# ML estimates for real and hypothetical materials (not simulated directly)

With ML-r2SCAN, we obtain for BaCaTi2O6 (Pmm2) (at 300 K) a constant-volume heat capacity of 2.69 MJ/(m³ K).
Calculations on MgB12C2 (Imma) (at 300 K) with ML-r2SCAN yield a constant-volume heat capacity of 2.50 MJ/(m³ K).